Output of a DFT surrogate (not simulated directly).

We ran ML-r²SCAN on the (110) surface of Mg3Ir2P2 (space group C2/m) and found that its r²SCAN adsorption energy of H is -0.56 eV.

When a (001)-oriented surface of iridium selenide IrSe (space group Pmma, no. 51) is calculated with ML-RPBE, the ΔE_H (RPBE) is -0.02 eV.

We ran ML-RPBE on the (100) surface of Zn2GeTe4 (space group I-42m) and found that its ΔE_O (RPBE) is 1.35 eV.

We ran ML-RPBE on a (2-10)-oriented surface of scandium ruthenium silicide ScRuSi (space group P-1, no. 2) and found that its ΔE_N (RPBE) is -1.15 eV.

We ran an ML model of the study of adsorption in HSE06+D4 (starting from r2SCAN's structures) on ZrSbMg (001) (space group Pnma, no. 62) and found that its OH adsorption energy (HSE06+D4) is -1.90 eV.

When a (111)-oriented surface of lithium lead zinc oxide Li2PbZnO4 (space group P2/m, no. 10) is calculated with ML-r²SCAN, the r²SCAN adsorption energy of CO is -0.76 eV.

We ran ML-RPBE on a (001)-oriented surface of barium mercury oxide Ba2HgO3 (space group R-3m, no. 166) and found that its RPBE adsorption energy of OH is 1.33 eV.

We ran an ML model of the study of adsorption in HSE06+D4 (starting from r2SCAN's structures) on the (110) surface of CaSc5Se6 (space group C2/m) and found that its ΔE_ads of H (HSE06-D4) is -0.81 eV.

When a (111)-oriented surface of Y-Mg-Au compound YMg3Au4 (space group P4/mmm, no. 123) is calculated with ML-r²SCAN, the r²SCAN adsorption energy of NH3 is -1.01 eV.

We ran ML-RPBE on a (211)-oriented surface of Hf-Sc-Co-Au compound Hf3Sc3Co5Au12 (space group I4mm, no. 107) and found that its RPBE adsorption energy of OH is -1.44 eV.

We ran ML-RPBE on Ba4As2Te (111) (space group P-4, no. 81) and found that its ΔE_N (RPBE) is 0.94 eV.

When the (111) surface of IrSiRh (space group F-43m) is calculated with ML-RPBE, the RPBE adsorption energy of CO is -1.73 eV.

We ran ML-RPBE on the (01-15) surface of Al2Co3B4Ru (space group R3m) and found that its ΔE_O (RPBE) is -0.98 eV.

We ran ML-RPBE on a (210)-oriented surface of Sm-Rh-Li compound SmRhLi (space group Pnma, no. 62) and found that its RPBE adsorption energy of HCOO is -2.78 eV.

We ran an ML model of the study of adsorption in HSE06 (starting from r2SCAN's structures) on a (311)-oriented surface of Ru-Ir compound Ru10Ir17 (space group F-43m, no. 216) and found that its H adsorption energy (HSE06) is -0.80 eV.

When a (100)-oriented surface of strontium yttrium selenide Sr2Y2Se5 (space group Ima2, no. 46) is calculated with ML-RPBE, the RPBE adsorption energy of CH3 is 1.36 eV.